La3Mg2Pd3Tl (Amm2), neutral Tl vacancy, Tl-rich by ML-r²SCAN => defect formation energy 1.55 eV
Ba-Sr-Mg-Sc compound BaSrMgSc (Fm-3m) by ML-r²SCAN => bulk modulus 19.3 GPa
ZnFe(CO4)(OH) (P-1) by ML-r2SCAN+U (remark: without LO-TO splitting) => top optical phonon 3775 cm⁻¹
rubidium lead oxide (Rb2PbO2) (P-1) by ML-r2SCAN+rVV10 => energy of formation -1.40 eV per atom
magnesium nickel fluoride (Mg2NiF6) (Pa-3), (111) surface, from the bulk band edges by ML-r²SCAN => ionization potential 8.61 eV
Ge15MoO17 (Pmm2) by ML-r2SCAN+rVV10 => bulk modulus 39.7 GPa
nickel platinum arsenide (Ni8PtAs2) (Cm) by ML-r²SCAN => plasma frequency 2.86 eV
Cr(110) deposited on α-silicon nitride-structured Si3N4(0001) by ML-r2SCAN+rVV10 with HSE06 band edges => electron barrier 3.67 eV